| Crystal | Space group | Case | Functional | E_f [eV] |
|---|---|---|---|---|
| monoclinic Ba₄YNp₃O₁₂ | C2/m, monoclinic | neutral missing O atom (v_O), O-rich chemical potentials | ML-r²SCAN | 5.70 |
| Ta2O5 | Cmmm | neutral Ta vacancy, Ta-rich | ML-r²SCAN | 14.94 |
| trigonal Hf₂N₂Te | P3̄m1, trigonal | neutral missing N atom (v_N), N-rich chemical potentials | ML-r²SCAN | 3.26 |
| trigonal Rh₂MoO₆ | P3̄1m, trigonal | neutral missing Mo atom (v_Mo), Mo-rich chemical potentials | ML-r²SCAN | 7.92 |
| tetragonal Sr₄Zn₂Pd₃Pt₂Rh₃ | P4/mbm, tetragonal | neutral missing Zn atom (v_Zn), Zn-rich chemical potentials | ML-r²SCAN | 1.99 |
| rhombohedral CaPbAu₂ | R3̄m, rhombohedral | neutral missing Au atom (v_Au), Au-rich chemical potentials | ML-r2SCAN+rVV10 | 0.58 |
| triclinic Pb₂Lu₅Ta₁₇O₅₄ | P1, triclinic | neutral missing O atom (v_O), O-rich chemical potentials | ML-r²SCAN | 1.37 |
| LiSmGeO4 | Pnma | neutral O vacancy, O-rich | ML-HSE | 3.73 |
| orthorhombic InMoSi | Pnma, orthorhombic | neutral missing In atom (v_In), In-rich chemical potentials | ML-r²SCAN | 1.34 |
| NiPdGe | P-62m | neutral Pd vacancy, Pd-rich | ML-r²SCAN | 1.23 |
| trigonal Cr₂Ga₃Co₂F₁₃ | P3m1, trigonal | neutral missing Cr atom (v_Cr), Cr-rich chemical potentials | ML-r2SCAN+U | 1.04 |
| orthorhombic RbTcN₂ | Pmn2₁, orthorhombic | neutral missing N atom (v_N), N-rich chemical potentials | ML-r²SCAN | 1.81 |
| Au8S3O9 | I41/amd | neutral O vacancy, O-rich | ML-r²SCAN | 2.07 |
| rhombohedral magnesium cyanamide (MgCN₂) | R3̄m, rhombohedral | neutral missing C atom (v_C), C-rich chemical potentials | ML-r²SCAN | 4.14 |
| Au2Al3O6 | P-62m | neutral O vacancy, O-rich | ML-r²SCAN | 2.94 |
| orthorhombic GaInAlO₄ | Cmcm, orthorhombic | neutral missing O atom (v_O), O-rich chemical potentials | ML-r²SCAN | 4.19 |
| monoclinic Be₂ZnSe₃ | Cc, monoclinic | neutral missing Se atom (v_Se), Se-rich chemical potentials | ML-r2SCAN+rVV10 | 4.10 |
| Ba7Fe5Ge2O20 | R-3m | neutral O vacancy, O-rich | ML-r2SCAN+U | 0.58 |
| tetragonal K₂NaOBr | P4/mmm, tetragonal | neutral missing O atom (v_O), O-rich chemical potentials | ML-r²SCAN | 4.02 |
| monoclinic Ba₂LaNbO₆ | C2/m, monoclinic | neutral missing O atom (v_O), O-rich chemical potentials | ML-r²SCAN | 6.49 |
| orthorhombic NdGd₁₂Ni₁₀O₃₂ | Cmce, orthorhombic | neutral missing Ni atom (v_Ni), Ni-rich chemical potentials | ML-r2SCAN+U | 2.48 |
| trigonal ordered Li₂SnSe₁.₅S₁.₅ | P312, trigonal | neutral missing S atom (v_S), S-rich chemical potentials | ML-r2SCAN+rVV10 | 1.70 |
| orthorhombic LiBe₂AlS₄ | Pna2₁, orthorhombic | neutral missing S atom (v_S), S-rich chemical potentials | ML-r2SCAN+rVV10 | 4.50 |
| rhombohedral MoSi₂N₄ | R3m, rhombohedral | neutral missing Mo atom (v_Mo), Mo-rich chemical potentials | ML-r²SCAN | 7.94 |